Surrogate-model predictions

Formula  Functional  Remark  Interfacial work of separation [J/m²]
P4/mbm YB4(100) on Fm-3m Au(110)  ML-estimated r2SCAN+rVV10  -  3.05
TiSi2(010) [Cmcm]/Ni3Si(110) [Pm-3m] interface  ML-estimated r2SCAN+rVV10  -  5.1
P-31m SrSb2O6(10-12) on Fm-3m PbTe(100)  ML-estimated r2SCAN+rVV10  -  0.58
PdAs2(110) [Pa-3]/Mg3P2(110) [Ia-3] interface  ML-estimated r2SCAN+rVV10  this method failed a lab check: work of separation  1.44
Pbca HfO2(011) on P4/mbm KAlF4(102)  ML-estimated r2SCAN+rVV10  -  0.82
Zr5Al3C(10-11) [P63/mcm]/Pm(0001) [P63/mmc] interface  ML-estimated r2SCAN+rVV10  -  2.6
CoSi(111) [P213]/Ti8C5(0001) [R-3m] interface  ML-estimated r2SCAN+rVV10  -  5.04
TiN(100) [Fm-3m]/Ru4Si3(001) [Pnma] interface  ML-estimated r2SCAN+rVV10  -  2.31
I4/mmm Mn2Au(001) on I4/mcm Hf2Ge(101)  ML-estimated r2SCAN+rVV10  -  3.19
TiC(100) [Fm-3m]/Sb2Te2Se(0001) [R-3m] interface  ML-estimated r2SCAN+rVV10  this method failed a lab check: work of separation  0.39
LaGaO3(110) [Pnma]/Ta2O5(100) [C2/c] interface  ML-estimated r2SCAN+rVV10  -  1.73
HfRu(110) [Pm-3m]/Fe3Al(100) [Fm-3m] interface  ML-estimated r2SCAN+rVV10  -  3.68
Nb(110) [Im-3m]/Zr2Si(211) [I4/mcm] interface  ML-estimated r2SCAN+rVV10  -  4.1
TiGa3(001) [I4/mmm]/ZrSi2(010) [Cmcm] interface  ML-estimated r2SCAN+rVV10  -  4.26
Ti(0001) coating on calcite-structured MgCO3(10−14)  ML-estimated r2SCAN+rVV10  this method failed a lab check: a work of adhesion's change between two substrates  1.6
P21/c MoO2(010) on I4/mmm Na2HgO2(110)  ML-estimated r2SCAN+rVV10  this method failed a lab check: work of separation  0.51
P63/mmc YSF(0001) on P-3m1 CaMg2N2(0001)  ML-estimated r2SCAN+rVV10  -  0.97
YAg(100) [Pm-3m]/TaRuSb(110) [F-43m] interface  ML-estimated r2SCAN+rVV10  this method failed a lab check: work of separation  3.19
ZnGa2Te4(001) [I-4]/LaCuO2(01-12) [R-3m] interface  ML-estimated r2SCAN+rVV10  -  0.91
Pt3Sn(111) coating on MnP-structured NiSi(011)  ML-estimated r2SCAN+rVV10  this method has passed no lab check, and failed one on pairs that react  3.18
Pm-3m TiTc(100) on Pnma Pt2Ge3(100)  ML-estimated r2SCAN+rVV10  -  4.93
Sc(0001) coating on aluminium diboride-structured ScB2(10−11)  ML-estimated r2SCAN+rVV10  this method has passed no lab check, and failed one on pairs that react  3.09
Fm-3m Ag(111) on Pm-3m NiAl(110)  ML-estimated r2SCAN+rVV10  -  2.37
B6As(0001) [R-3m]/CrBr3(0001) [R-3] interface  ML-estimated r2SCAN+rVV10  -  0.29
P4/mbm Ta3B2(100) on Cmcm YSi(111)  ML-estimated r2SCAN+rVV10  -  3.22
Ni3Si(110) [Pm-3m]/RbDyO2(10-14) [R-3m] interface  ML-estimated r2SCAN+rVV10  this method failed a lab check: work of separation  1.79
CoB(110) [Pnma]/CaMoO4(101) [I41/a] interface  ML-estimated r2SCAN+rVV10  this method failed a lab check: work of separation  1.2
Sm(0001) [P63/mmc]/NiSi2(111) [Fm-3m] interface  ML-estimated r2SCAN+rVV10  -  3.57
P63/mmc Pt2B(10-10) on Pnma LaYO3(110)  ML-estimated r2SCAN+rVV10  this method failed a lab check: work of separation  1.6
ZnAl2O4(100) [Fd-3m]/Si3Ge(110) [P-4m2] [diamond structure (100)] interface  ML-estimated r2SCAN+rVV10  -  2.53
PbSe(110) [Fm-3m]/BaZnOS(110) [Cmcm] interface  ML-estimated r2SCAN+rVV10  -  0.92
SnO2(100) [P42/mnm]/Ba3V2O8(01-12) [R-3m] interface  ML-estimated r2SCAN+rVV10  -  1.05